Estimates for ideal, clean interfaces

| crystal | method | remark | work of separation [J/m²] |
|---|---|---|---|
| Y$_2$BiO$_2$ (103)/RbErO$_2$ (10$\bar{1}$4) | ML-estimated r2SCAN+rVV10 | this method failed a lab check: work of separation | 0.91 |
| LaSn$_3$ (111)/HfSiS (001) | ML-estimated r2SCAN+rVV10 | - | 0.61 |
| ZnWO$_4$ (010)/BaTiF$_6$ (01$\bar{1}$2) | ML-estimated r2SCAN+rVV10 | - | 0.63 |
| Na$_4$OI$_2$ (001)/Ba$_3$In$_2$O$_6$ (001) | ML-estimated r2SCAN+rVV10 | - | 0.28 |
| ZrSi$_2$ (010)/WN (10$\bar{1}$2) | ML-estimated r2SCAN+rVV10 | - | 4.59 |
| PdCu$_3$ (100)/TeO$_2$ (100) | ML-estimated r2SCAN+rVV10 | this method failed a lab check: work of separation | 1 |
| Au (111)/Pt$_2$Si (101) | ML-estimated r2SCAN+rVV10 | - | 2.34 |
| GaSb (100)/Sr$_2$TiO$_4$ (001) | ML-estimated r2SCAN+rVV10 | - | 0.75 |